Surrogate-model predictions

| Formula | System | Functional | Charge-conserving binding energy for B_Si(-1) + Fe_i(+1) + h⁺ → B_Si–Fe_i(+1) [eV] |
|---|---|---|---|
| SiGe, ordered as zinc blende (the real alloy is random) | one Fe atom in an interstitial position and B occupying one Si site on neighbouring sites | ML-HSE06 | 0.54 |